Compound & Space group & Case & Functional & Remark & Result \\
\hline
amorphous Ag–Nb–Se (10 at.% Ag, 3 at.% Nb and 87 at.% Se) & - & - & ML-r2SCAN+rVV10 & a learned potential made the glass & Young's modulus of elasticity 18 GPa \\
Co–Ni–Ta–B glass (34 at.% Co, 21 at.% Ni, 18 at.% Ta and 27 at.% B) & - & - & ML-r2SCAN & a learned potential made the glass & gravimetric density 10.8 g/cc \\
amorphous SiO₂/HfO₂ stack with an oxide layer whose cations are 50% scandium and 50% yttrium & - & - & ML-r2SCAN & a learned potential made the glass; this method failed a lab check; the HfO2 is largely crystalline & V_th shift -0.26 V \\
KV₅Se₈ & Cm, #8 & - & ML-r2SCAN & - & electron effective mass m* 3 m₀ \\
BaNi gate electrode on Al₂O₃, with 4.5 interfacial O atoms per nm² & - & - & ML-r2SCAN & a learned potential made the glass; this method failed a lab check & effective work function of the metal on the dielectric 3.2 eV \\
LiCdAlP₂ & I2₁2₁2₁, #24 & (110)-oriented surface & ML-r2SCAN+rVV10 & - & surface formation energy 0.8 J/m^2 \\
Sr₄GaCo₂Al & R3̄m, #166 & interchange of one Al atom and one Ga atom, charge: 0 & ML-r2SCAN & - & defect formation energy E_form of a closely spaced antisite pair 0.1 eV \\
amorphous SnAlInOx (Sn:Al:In = 43:30:27) & - & - & ML-r2SCAN & a learned potential made the glass & total dielectric constant (electronic + ionic) 13 \\
orthorhombic Sr₂Sn(100)/cubic GaP(110) junction & - & - & ML-r2SCAN+rVV10 with HSE06 band edges & - & valence band step from GaP to Sr₂Sn 0.9 eV \\
amorphous ZrLaAlBOx (Zr:La:Al:B = 39:32:16:13) & - & - & ML-r2SCAN+rVV10 & a learned potential made the glass & Young's modulus of elasticity 103 GPa \\
Cu₅Zn₆ & Immm, #71 & - & ML-r2SCAN & - & plasma frequency 7.8 eV \\
cubic ZrN(100) deposited on tetragonal ZnF₂(100) & - & - & ML-r2SCAN+rVV10 & this method failed a lab check & W_sep 1.7 J/m^2 \\
ZrPd₅Ga₂ & I4/mmm, #139 & - & ML-r2SCAN & - & predicted band gap 0.0 eV \\
hexagonal BN(0001)/zinc-blende BeTe(110) junction, coincidence cell 3 & - & - & ML-r2SCAN+rVV10 with HSE06 band edges & - & valence band step from BeTe to BN -1.3 eV \\
monoclinic CoGe(001) on top of trigonal CaZn₂P₂(0001) & - & - & ML-r2SCAN+rVV10 with HSE06 band edges & this method failed a lab check & barrier height Φ_Bn 0.9 eV \\
Cmmm Ta5B6(010) on P63/mmc Al5C3N(0001) & - & - & ML-r2SCAN+rVV10 with HSE06 band edges & this method failed a lab check & barrier height Φ_Bn 0.7 eV \\